Machine-learning estimates for materials that may not exist.

Compound & Symmetry & Case & Theory & Remark & Defect formation energy for a midgap Fermi level, minimized over the allowed atomic chemical potentials [eV] \\
\hline
AlP (aluminum phosphide) & P6$_{3}$mc & hydrogen interstitial & an ML model of the study of a defect (r2SCAN+rVV10, against HSE06's band edges) & further charges may be stable & 2.07 \\
Zn$_{3}$SeS$_{2}$ & Cc & cadmium at the zinc position & an ML model of the study of a defect (r2SCAN, against HSE06's band edges) & further charges may be stable & 0.19 \\